{"formula": "MoCaSn", "sg": "Fddd, No. 70", "xc": "ML-r2SCAN", "intraband plasma frequency [eV]": 2.07}
{"formula": "Cs₂NaLiS₂", "sg": "F-43m, No. 216", "xc": "ML-r2SCAN", "electronic part of the relative permittivity at the r²SCAN level": 3.67}
{"formula": "InGaN₂(010) [wurtzite (10-10)]/rhombohedral LaAlO₃(01-12)", "xc": "ML-r²SCAN+rVV10", "remark": "this method failed a lab check", "work of separation W_sep [J/m2]": 1.79}
{"formula": "RaCaSi₃HgP₆", "sg": "C2/c, No. 15", "xc": "ML-r2SCAN", "me* [m0]": 0.42}
{"formula": "Cu2SiO4", "sg": "Fd-3m", "case": "Cl on O's site", "xc": "ML-HSE06", "remark": "further charges may be stable", "acceptor level (0/-) above Ev [eV]": 3.01}
{"formula": "HgHfN₂", "sg": "P-1, No. 2", "xc": "ML-HSE06 with spin-orbit coupling where it matters, over all directions", "me* [m0]": 0.51}
{"formula": "amorphous Si64Ni21C12Cu3 at 2.080 g/cm³", "xc": "ML-r²SCAN+rVV10", "remark": "a learned potential made the glass", "Young's modulus E [GPa]": 108}
{"formula": "TlPb₆MnHgSi₆O₂₁", "sg": "R-3, No. 148", "xc": "ML-r2SCAN", "K0 [GPa]": 48.5}
{"formula": "Zn₀.₁₈₇₅Cd₀.₁₂₅Mg₀.₆₈₇₅Se/Mg₀.₆₈₇₅Zn₀.₃₁₂₅Te (substrate: ZnTe(001))", "xc": "ML-HSE06 with spin–orbit coupling", "remark": "this method failed a lab check", "conduction-band edge of Zn₀.₃₁₂₅Mg₀.₆₈₇₅Te above that of Zn₀.₁₈₇₅Cd₀.₁₂₅Mg₀.₆₈₇₅Se [eV]": 0.77}
{"formula": "amorphous SiO₂/HfO₂ gate stack with 10.9×10¹⁴ cations/cm² in its BO_x dipole layer", "xc": "ML-r2SCAN", "remark": "a learned potential made the glass; this method failed a lab check; the HfO2 is largely crystalline", "Vt shift [V]": -0.140}
{"formula": "ZrB2 on 6H-SiC(0001)", "xc": "ML-r2SCAN", "interface energy [J/m2]": 1.52}
{"formula": "(11-20)-oriented Tc₃W₂Si₃C surface", "sg": "P6₃/mcm, No. 193", "xc": "ML-r²SCAN+rVV10", "electron work function [eV]": 4.88}
{"formula": "zirconium strontium oxide glass (Sr/(Zr+Sr) = 0.48)", "xc": "ML-r²SCAN+rVV10", "remark": "a learned potential made the glass", "Young's modulus E [GPa]": 84}
{"formula": "Al–P–Te–Se glass (39 at.% Al, 9 at.% P, 27 at.% Te and 25 at.% Se)", "xc": "ML-r²SCAN+rVV10", "remark": "a learned potential made the glass", "per-atom formation energy [eV atom⁻¹]": -0.53}
{"formula": "silicon aluminum titanium oxide glass (Al/(Si+Al+Ti) = 0.16, Ti/(Si+Al+Ti) = 0.11)", "xc": "ML-HSE06", "remark": "a learned potential made the glass", "predicted bandgap energy with band tails included [eV]": 4.69}
{"formula": "Os(0001)/wurtzite-structured AlN(11−20) interface", "xc": "ML-r²SCAN+rVV10 with HSE06 band edges", "n-type barrier height [eV]": 3.16}